Predictions of a model fitted to DFT for materials that may not exist:

We ran ML-r2SCAN with hybrid band edges on the Si0.7Lu0.3O1.85/InGaAs2 interface (remark: a learned potential made the glass; this method failed a lab check) and found that its conduction band offset (Si0.7Lu0.3O1.85 relative to InGaAs2) is 3.96 eV.
We ran ML-r2SCAN with hybrid band edges on amorphous Al0.7Y0.3O1.09N0.27 on GaN (remark: a learned potential made the glass; this method failed a lab check) and found that its conduction band offset (Al0.7Y0.3O1.09N0.27 relative to GaN) is 1.76 eV.
When the Fe0.8La0.2O1.5/4H-SiC interface is calculated with ML-r2SCAN with hybrid band edges (remark: a learned potential made the glass; this method failed a lab check), the conduction band offset (Fe0.8La0.2O1.5 relative to 4H-SiC) is 0.04 eV.
We ran ML-r2SCAN with hybrid band edges on the Sc0.6Y0.4O1.5/4H-SiC interface (remark: a learned potential made the glass; this method failed a lab check) and found that its conduction band offset (Sc0.6Y0.4O1.5 relative to 4H-SiC) is 0.38 eV.
When the Sc0.6P0.4O1.16N0.5/4H-SiC interface is calculated with ML-r2SCAN with hybrid band edges (remark: a learned potential made the glass; this method failed a lab check), the conduction band offset (Sc0.6P0.4O1.16N0.5 relative to 4H-SiC) is 1.50 eV.
When the HfN0.52O1.22/Si interface is calculated with ML-r2SCAN with hybrid band edges (remark: a learned potential made the glass; this method failed a lab check), the conduction band offset (Hf1O1.22N0.52 relative to Si) is 1.00 eV.
We ran ML-r2SCAN with hybrid band edges on the B0.8Al0.2O1.5/GaN interface (remark: a learned potential made the glass; this method failed a lab check) and found that its conduction band offset (B0.8Al0.2O1.5 relative to GaN) is 4.51 eV.
We ran ML-r2SCAN with hybrid band edges on amorphous Ta0.9La0.1O2.4 on GaN (remark: a learned potential made the glass; this method failed a lab check) and found that its conduction band offset (Ta0.9La0.1O2.4 relative to GaN) is 1.35 eV.
When the Tm0.9Ti0.1O1.55/Si3Ge interface is calculated with ML-r2SCAN with hybrid band edges (remark: a learned potential made the glass; this method failed a lab check; 4f levels left out), the conduction band offset (Tm0.9Ti0.1O1.55 relative to Si3Ge) is 1.88 eV.
We ran ML-r2SCAN with hybrid band edges on amorphous SnMgO3 on GaN (remark: a learned potential made the glass; this method failed a lab check) and found that its conduction band offset (SnMgO3 relative to GaN) is -0.51 eV.
We ran ML-r2SCAN with hybrid band edges on the Ga0.6Lu0.4O0.79N0.34/4H-SiC interface (remark: a learned potential made the glass; this method failed a lab check) and found that its conduction band offset (Ga0.6Lu0.4O0.79N0.34 relative to 4H-SiC) is -0.74 eV.
We ran ML-r2SCAN with hybrid band edges on the Er2Si2O7/Si interface (remark: a learned potential made the glass; this method failed a lab check; 4f levels left out) and found that its conduction band offset (Er2Si2O7 relative to Si) is 2.12 eV.
When amorphous Ti0.7Hf0.3O2 on monolayer WS2 is calculated with ML-r2SCAN with hybrid band edges (remark: a learned potential made the glass; this method failed a lab check), the conduction band offset (Ti0.7Hf0.3O2 relative to WS2) is 0.35 eV.
When the NbYO4/1L WS2 interface is calculated with ML-r2SCAN with hybrid band edges (remark: a learned potential made the glass; this method failed a lab check), the conduction band offset (NbYO4 relative to WS2) is 1.17 eV.
When the Ge0.7Nb0.3O1.45/InGaP2 interface is calculated with ML-r2SCAN with hybrid band edges (remark: a learned potential made the glass; this method failed a lab check), the conduction band offset (Ge0.7Nb0.3O1.45 relative to InGaP2) is 1.10 eV.
When the Tm0.9Lu0.1O1.5/GaN interface is calculated with ML-r2SCAN with hybrid band edges (remark: a learned potential made the glass; this method failed a lab check; 4f levels left out), the conduction band offset (Tm0.9Lu0.1O1.5 relative to GaN) is 1.35 eV.